Estimated by a model fitted to DFT

When P63/mmc Hf2S(0001) on P63/mmc Nb2AlC(0001) is calculated with ML-r²SCAN+rVV10, the work per unit area to separate the interface into two free surfaces is 4.25 J/m^2.

We ran ML-r²SCAN+rVV10 on lanthanum(0001) [P6_3/mmc] with a Hf2Te(100) [C2/m] overlayer and found that its work per unit area to separate the interface into two free surfaces is 1.94 J/m^2.

We ran ML-r²SCAN+rVV10 on YCuS2(001) [Pnma] with an iron diarsenide (010) [Pnnm] overlayer and found that its work per unit area to separate the interface into two free surfaces is 0.42 J/m^2.

When cesium chloride (110) [Pm-3m] with an Ag3Sn(100) [Pmmn] overlayer is calculated with ML-r²SCAN+rVV10 (remark: this method failed a lab check: work of separation), the work per unit area to separate the interface into two free surfaces is 0.4 J/m^2.

We ran ML-r²SCAN+rVV10 on I4/mmm In(110) on I4/mcm Mo5Ge3(110) and found that its work per unit area to separate the interface into two free surfaces is 2.34 J/m^2.

When tellurium dioxide (100) [P4_12_12] with an indium(110) [I4/mmm] overlayer is calculated with ML-r²SCAN+rVV10 (remark: this method failed a lab check: work of separation), the work per unit area to separate the interface into two free surfaces is 0.76 J/m^2.

We ran ML-r²SCAN+rVV10 on hafnium(0001) [P6_3/mmc] with a niobium diantimonide (20-1) [C2/m] overlayer and found that its work per unit area to separate the interface into two free surfaces is 2.99 J/m^2.

When strontium hydride chloride (001) [P4/nmm] with a tantalum nitride (100) [Fm-3m] overlayer is calculated with ML-r²SCAN+rVV10 (remark: this method failed a lab check: work of separation), the work per unit area to separate the interface into two free surfaces is 0.35 J/m^2.

We ran ML-r²SCAN+rVV10 on tin dioxide (110) [P4_2/mnm] with a hafnium carbide (100) [Fm-3m] overlayer (remark: this method failed a lab check: work of separation) and found that its work per unit area to separate the interface into two free surfaces is 1.53 J/m^2.

We ran ML-r²SCAN+rVV10 on Cu(111) on HfGeO4(112) (scheelite structure) (remark: this method failed a lab check: a work of adhesion's change between two substrates) and found that its reversible work per unit area to separate the interface into two free surfaces is 1.65 J/m^2.

We ran ML-r²SCAN+rVV10 on sodium iodide (110) [Fm-3m] with a bismuth phosphate (10-10) [P3_121] overlayer and found that its work per unit area to separate the interface into two free surfaces is 0.56 J/m^2.

We ran ML-r²SCAN+rVV10 on LaPb3(111) [Pm-3m] with a cobalt(111) [Fm-3m] overlayer and found that its work per unit area to separate the interface into two free surfaces is 2.46 J/m^2.